ML estimates:

We ran ML-r²SCAN on a learned potential's paths on migration of the Ir interstitial in Ge6Mo4Ir8Ru [Amm2] (path: the easiest) and found that its migration barrier is 1.1 eV.

When CeCu3F9 [P6/mmm] is calculated with ML-r2SCAN, the formation energy is -2.5 eV/atom.

We ran ML-r2SCAN on Y2Ir4GaSi3 [P-4m2] and found that its formation energy is -1.1 eV/atom.

When P6_3/mmc V2GaC(0001) on Cmce cobalt digermanide (201) is calculated with ML-r²SCAN+rVV10 (remark: this method failed a lab check), the work of separation is 4.3 J/m².